These calculated values have been blurred a little, so none is exact

1. litharge-type SnO, Na interstitial [+1]: approximate r2SCAN energy barrier for diffusion (excluding formation) (within the (0 0 1) plane) 0.63 eV
2. HfZrO4 [Pc], single La atom replacing Hf and the Sc-on-Hf substitution on neighbouring sites, an ordered alloy: approximate HSE06 (remark: the host may rearrange around La_Hf–Sc_Hf(+2); the host may rearrange around La_Hf(+2); the host may rearrange around Sc_Hf(+1)) complex binding energy with E_F at the host's own trapped hole's level 1.03 eV
3. ZrO2 [P21/c], mobile interstitial K carrying total charge +1, monoclinic: approximate r2SCAN rate-limiting migration barrier (along [0 1 0]) 2.6 eV
4. c-Si, one Bi atom in place of a host Si atom adjacent to S substituting for Si: approximate HSE06 association energy for Bi_Si(+1) + S_Si(0) → Bi_Si–S_Si(+1) 1.65 eV
5. α-quartz SiO2, interstitial Cu immediately neighbouring Ge occupying one Si site: approximate HSE06 charge-conserving binding energy for Ge_Si(0) + Cu_i(+2) → Ge_Si–Cu_i(+2) 0.44 eV
6. CaF2 [Fm-3m], Al on interstitial sites carrying total charge +1, fluorite-type: approximate r2SCAN kinetic barrier to long-range diffusion (in all three dimensions) 1.42 eV
7. zinc-blende GaAs, B on the Ga sublattice and substitutional Te on the As site on neighbouring sites: approximate HSE06 neutral complex dissociation energy 0.36 eV
8. SiC, interstitial Ge atom carrying total charge +2, 4H: approximate r2SCAN energy barrier for diffusion (excluding formation) (within the (0 0 1) plane) 1.89 eV